Learned estimates of DFT results for real and hypothetical materials.

When intermetallic ZrTi2Al4Ga4 (space group Pnma) is calculated with ML-r2SCAN, the bulk modulus K is 111 GPa.

We ran ML-r2SCAN+rVV10 on SrAu2GeS4 (space group I222) (remark: without LO-TO splitting) and found that its highest phonon wavenumber at q = 0 (without LO–TO splitting) is 372 cm⁻¹.

We ran ML-r2SCAN+rVV10 on (SOF3)(BF4) (space group R3m) and found that its bulk modulus K is 12.5 GPa.

When the (10-11) surface of K3YIr6O19 (space group R3) is calculated with ML-r2SCAN, the work function is 5.12 eV.

We ran ML-r2SCAN with hybrid band edges on amorphous Si0.8Mg0.2O1.8 in contact with Si (remark: a learned potential made the glass; this method failed a lab check) and found that its conduction-band offset ΔE_c (barrier for electrons) is 2.69 eV.

When amorphous Zn76Se24 oxide is calculated with ML-r2SCAN+rVV10 (remark: a learned potential made the glass), the formation energy relative to the pure elements is -1.52 eV per atom.

When an intermetallic GaNi4Zn(10-10) slab (space group P6222) is calculated with ML-RPBE, the RPBE-calculated hydrogen adsorption energy ΔE_H* is -0.51 eV.

When RuAl(100)/InTaO4(010) is calculated with ML-r2SCAN+rVV10 with HSE06 band edges (remark: this method failed a lab check), the n-type Schottky barrier is 1.65 eV.

When Dy2C13(BCl4) (space group P3) is calculated with ML-r2SCAN+rVV10 (remark: 4f levels left out), the estimated energy band gap is 0.00 eV.

We ran ML-r2SCAN+rVV10 on the (101) surface of ZnNaSb (space group I-4c2) and found that its IP is 3.32 eV.

We ran ML-r2SCAN with HSE06 band edges on the interface between Rh2Si and O-terminated diamond(110) (remark: this method failed a lab check) and found that its n-type Schottky barrier is 3.56 eV.

When the interface between Rh3Te2 and Cd2SeTe(001) is calculated with ML-r2SCAN with HSE06 band edges (remark: this method failed a lab check), the n-type Schottky barrier is 0.26 eV.

When intermetallic Ba8NiRhAu3 (space group Cm) is calculated with ML-r2SCAN, the rigidity modulus is 7.6 GPa.

We ran ML-HSE06 + SOC on Hg0.0625Zn0.9375Se/Ge0.9375Sn0.0625 on Ge(110) (remark: this method failed a lab check) and found that its barrier height for holes going from Hg0.0625Zn0.9375Se to Ge0.9375Sn0.0625 is -1.55 eV.

When Rb2LiGa3F12 (rubidium lithium gallium fluoride) (space group R-3m) is calculated with ML-r2SCAN, the lattice contribution to the thermal conductivity at 300 K (directional average, single isotope per element, r2SCAN + BTE) is 1.26 W/(m K).

When glassy Y–Al–Si–O (15.3 at.% Y, 13.7 at.% Al, 9.2 at.% Si and 61.8 at.% O) is calculated with an ML model of a learned potential, the density ρ is 3.78 g/cc.

When NaUP3O11 (space group P21/c) is calculated with ML-r2SCAN, the estimated energy band gap is 2.49 eV.

We ran ML-r2SCAN on glassy Hf–Al–Si–O–N (23.8 at.% Hf, 7.2 at.% Al, 5 at.% Si, 55 at.% O and 9 at.% N) (remark: a learned potential made the glass) and found that its static dielectric constant ε_0 is 15.8.

When MgP4Te (space group P21) is calculated with ML-r2SCAN+rVV10, the heat of formation is -0.27 eV per atom.

We ran an ML model of a dielectric-dependent hybrid + SOC on the interface of SrTi0.5Zr0.5O3 with Na0.5K0.5SbO3 grown on BaZrO3(001) (remark: this method failed a lab check) and found that its barrier height for electrons going from SrZr0.5Ti0.5O3 to K0.5Na0.5SbO3 is -2.88 eV.

We ran ML-HSE06 + SOC on the interface of Ge0.21875Si0.78125 with Ge0.125Si0.875 grown on Ge(110) (remark: this method failed a lab check) and found that its barrier height for holes going from Si0.78125Ge0.21875 to Si0.875Ge0.125 is 0.04 eV.

When Cu3Au(111) on a Ti-terminated Ti5Si3(0001) substrate is calculated with ML-r2SCAN+rVV10 (remark: this method failed a lab check), the work of separation is 3.11 J m-2.

We ran ML-r2SCAN+rVV10 on two-layer NbIrTe4 (remark: this method failed a lab check) and found that its work of separation is 0.364 J m-2.

When Cs2PdN2 (cesium palladium nitride) (space group P-3m1) is calculated with ML-r2SCAN (remark: without LO-TO splitting), the highest phonon wavenumber at q = 0 (without LO–TO splitting) is 1620 cm⁻¹.

We ran ML-r2SCAN on glassy GaSeS (atomic ratio Ga:Se:S = 66:21:13) (remark: a learned potential made the glass) and found that its static dielectric constant ε_0 is 17.6.

When Fe/Nb site exchange in FeNb3S6 (iron niobium sulfide) (space group P6322) (charge: 0) is calculated with ML-r2SCAN, the formation energy of a close antisite pair is 1.83 eV.

We ran ML-r2SCAN+D3 on glassy AsS (atomic ratio As:S = 26:74) (remark: a learned potential made the glass) and found that its estimated E_g excluding tail states is 2.17 eV.

When potassium hydroxide (space group P21/m) is calculated with ML-r2SCAN (remark: without LO-TO splitting), the highest phonon wavenumber at q = 0 (without LO–TO splitting) is 3775 cm⁻¹.

When the Al host with Mo solute at T = 450 K is calculated with ML-r2SCAN, the free energy of grain boundary segregation is -0.36 eV.

We ran ML-r2SCAN+U+rVV10 on Rb3Te2SeBr9 (space group P2) and found that its electron effective mass m* is 0.58 m₀.

When the interface between MoSi2 and GaAs(110) is calculated with ML-r2SCAN, the interfacial energy is 1.89 J m-2.

We ran ML-r2SCAN+rVV10 on 1L GaTe/RhTe2 and found that its rigid work of separation is 0.28 J m-2.